## MgAu2F8 (No. 97), T = 300 K
ML-r2SCAN results
lattice thermal conductivity including grain-boundary scattering (100 nm grains): 1.81 W/m-K